Estimates, from a fitted model

Table. ML-estimated formation enthalpy [eV/atom].
CrO₄: -1.07
CaNi₁₀Mo₂: -0.10
CuC₃: 0.52
BeAsH3O5: -1.62
HfAl₀.₂Zn₂.₈: -0.31
Ag2PtF6: -1.38
Ti₀.₈Sn₀.₂: -0.30
Gd₃Al: -0.31
ZrSc₃: -0.13
YBrO: -3.31
Br6C6: 0.10
YbSn2: -0.61
Pd₄Te: -0.24
europium(II) molybdate (EuMoO₄): -2.76
Ni₅Ge₄: -0.31
K₂NaSmCl₆: -2.41
Ba₄P₃: -1.22
CaPH₃O₅: -2.19
Y₀.₅Mo₀.₅O₂: -2.89
I₉PSb₂Cl₁₆: -0.52
Fe2O2C2: -0.73
MoN₃Na₃: -0.47
YAg₃Ge₃O₈: -1.72
NbGa₂: -0.32
Cs₂BaTm₂I₂O₁₂: -2.07
Cs₃MnWCl₉: -1.79
Li₂Al: -0.13
NaGaF₄: -3.01
Gd₅Fe₂: -0.07
I₃Pt₂: -0.17
CdB₂S₄: -0.59
Sm5Pt2Al3: -0.85